Machine-learning estimates, not calculations

A La vacancy neighboring substitutional Ba on the La site in rhombohedral perovskite LaAlO₃ was studied in ML-predicted HSE06 (remark: shallow levels aren't counted), where its triple acceptor level (-2/-3) above Ev equals 1.08 eV.
Vanadium at an interstitial site neighboring a Si vacancy in beta-Si₃N₄ was studied in surrogate HSE06 (remark: shallow levels aren't counted), where its double acceptor level (-1/-2) above Ev equals 3.1 eV.
Substitutional Na on the Zn site neighboring substitutional Be on the Zn site in wurtzite ZnO was studied in ML-estimated HSE06 (remark: shallow levels aren't counted), where its acceptor ionization energy (0/-1) equals 0.81 eV.
H at an interstitial site neighboring substitutional C on the Sr site in antiferrodistortive SrTiO₃ was studied in ML-estimated HSE06 (remark: shallow levels aren't counted), where its transition level (+1/-1) above Ev equals 3.02 eV.
Within ML-HSE06, interstitial Cu next to interstitial Cu in monoclinic HfO2 in P21/c (remark: shallow levels aren't counted) is found to have a transition level (+2/0) above Ev of 4.41 eV.
Fe at an interstitial site neighboring Cu at an interstitial site in c-Si was studied in ML-HSE06 (remark: shallow levels aren't counted), where its donor level (+1/0) above Ev equals 0.92 eV.
Within ML-estimated HSE06, F at an interstitial site neighboring substitutional C on the O site in cubic Sc₂O₃ (remark: shallow levels aren't counted) is found to have a transition level (+5/+3) above Ev of 2.08 eV.
Fe at an interstitial site neighboring substitutional Zr on the Al site in wurtzite AlN in No. 186 was studied in ML-predicted HSE06 (remark: shallow levels aren't counted), where its triple donor level (+3/+2) above Ev equals 0.55 eV.
Cr at an interstitial site neighboring substitutional N on the C site in 4H-SiC was studied in ML-estimated HSE06 (remark: shallow levels aren't counted), where its donor level (+1/0) above Ev equals 2.38 eV.
Sc on Cd's site next to interstitial N in zinc-blende CdTe in F-43m was studied in ML-estimated HSE06 (remark: shallow levels aren't counted), where its donor level (+1/0) above Ev equals 0.25 eV.
Vanadium at an interstitial site neighboring substitutional Mg on the Si site in alpha-quartz SiO₂ in No. 154 was studied in ML-HSE06 (remark: shallow levels aren't counted), where its double donor level (+2/+1) above Ev equals 0.7 eV.
O on P's site next to interstitial vanadium (V, which isn't a vacancy) in zinc-blende InP in F-43m was studied in ML-HSE06 (remark: shallow levels aren't counted), where its donor level (+1/0) above Ev equals 1 eV.
Within ML-predicted HSE06, Cu on Sn's site next to Zn on Sn's site in rutile SnO2 in P42/mnm (remark: shallow levels aren't counted) is found to have a donor level (+1/0) above Ev of 0.46 eV.
Within ML-HSE06, Li at an interstitial site neighboring substitutional Ti on the Ga site in hexagonal GaN (remark: shallow levels aren't counted) is found to have a double donor level (+2/+1) above Ev of 2.32 eV.
Substitutional W on the Ca site neighboring substitutional N on the F site in CaF₂ in No. 225 was studied in ML-predicted HSE06 (remark: shallow levels aren't counted), where its acceptor ionization energy (0/-1) equals 6.74 eV.
Substitutional Y on the W site neighboring substitutional Ge on the W site in 2H-WS₂ in No. 194 was studied in surrogate HSE06 (remark: shallow levels aren't counted), where its triple acceptor level (-2/-3) above Ev equals 1.29 eV.